Estimates from a network trained on simulations (not simulated directly)

crystal	space group	functional	static dielectric constant κ
orthorhombic BaCdHfS5Sr	Pbcm	ML-DFT-r2SCAN	25
monoclinic O4TeTi	P2/c	ML-r²SCANh	50
antifluorite Be2C	-	ML-DFT-r2SCAN	14
C2H6MnO6	P21/c	ML-r²SCAN+U and HSE06	5.1
triclinic Ba7MgN20O15Si12SrTi6	P1	ML-PBE0	17
SrLa2CoO6	Cmcm	ML-r²SCAN+U and HSE06	25
monoclinic CoCsO7V2	P2/c	ML-r²SCAN+U and HSE06	11
tetragonal F8SeSi	P-42_1m	ML-r²SCAN+rVV10 and HSE06	5.7
Ba3Y4O9	P1	ML-PBEsol+U	25
orthorhombic Na3O4Sb	Pnma	ML-DFT-r2SCAN	6.3
CaBi2S4	R-3m	ML-r²SCAN and r²SCAN+rVV10	34
triclinic As8MgO24Sr3	P-1	ML-DFT-r2SCAN	11
monoclinic Cs2H5N	Cm	ML-r²SCAN and HSE06	7
CsThTl3Br9	P-1	ML-HSEsol	11
Nb7Al7CdO29	F-43m	ML-DFT-r2SCAN	19
tetragonal AgCu2S4Ta	I-42m	ML-r²SCAN and PBEsol+U	8
monoclinic CaCoF5	C2/c	ML-r²SCAN+U and HSE06	7
tetragonal BaFS2Sc	P4/mmm	ML-DFT-r2SCAN	24
γ-Ba4O9Ta2	P6_3/m	ML-DFT-r2SCAN	16
monoclinic BaCoCuF6	C2	ML-r²SCAN+U and HSE06	8
hexagonal O3TlY	P6_3cm	ML-r²SCAN+U, with HSE06's ε∞	15
orthorhombic B2GeO6Zn	Ibca	ML-r²SCANh	9
rhombohedral Ba3In4O9	R32	ML-r²SCAN and HSE06	22
orthorhombic CdF8O2Sn2Ti	Amm2	ML-r²SCANh	14
hexagonal C2HfO21Sn3Ti6	P6_3/mmc	ML-DFT-r2SCAN	31
monoclinic F5NSrW	P2_1	ML-DFT-HSE06	8
orthorhombic AsFeO4	Cmcm	ML-PBEsol+U	15
orthorhombic O11P2Re2	Pnma	ML-r²SCANh	9
trigonal C3Ge6N10O6Sr3	P3	ML-PBE0	10
triclinic BaO18SrZr8	P-1	ML-r²SCANh	19
orthorhombic Gd2Nb2O9Sr	Cmc2_1	ML-HSEsol	50
trigonal As2Cl9Cs3	P-3m1	ML-r²SCAN and r²SCAN+rVV10	11